Estimates, from a fitted model

# ML-estimated band gap energy [electron volts]; ML-estimated Debye temperature θ_D [kelvins]; ML-estimated bulk modulus [GPa]
Cu0.96Ba0.04O, 1.18 350 107
Cr3SiAg3S8, 1.27 260 71
Pt0.1Se0.9, 1.26 180 22.6
Ca0.1Zn0.9S, 3.48 330 72
EuFe2BiO6, 1.89 380 139
YS66, 2.59 190 9.5
TeCr2N4O14, 3.06 280 22.9
CsBiS5.64O0.36, 1.79 160 17.3